Machine-learning estimates, not calculations

Crystal & Method & Remark & Interfacial work of separation [J/m2] \\
\hline
Na(110)/LiGaO$_2$(100) stack & surrogate r2SCAN+rVV10 & this method failed a lab check: a work of adhesion's change between two substrates & 1.5 \\
C2/m CoGe(110) on R-3m LiPb(10-11) & surrogate r2SCAN+rVV10 & - & 1.7 \\
Ag(111) (Fm$\bar{3}$m)/Fe(110) (Im$\bar{3}$m) interface & surrogate r2SCAN+rVV10 & - & 2.8 \\
Pm-3m HfIr3(100) on Cmcm SrSn(111) & surrogate r2SCAN+rVV10 & - & 3.4 \\
Ni$_2$Si(100) (Pnma)/Ta$_2$Se$_3$(10$\bar{1}$) (P2$_1$/m) interface & surrogate r2SCAN+rVV10 & - & 1.5 \\
I4/mmm Bi2O2Se(103) on Pm-3m SrZrO3(110) & surrogate r2SCAN+rVV10 & - & 1.3 \\
P4/nmm HfSiS(001) on P-62m CaAgAs(10-10) & surrogate r2SCAN+rVV10 & this method failed a lab check: work of separation & 0.7 \\
R-3m B(11-20) on P21/m HfS3(001) & surrogate r2SCAN+rVV10 & - & 1.7 \\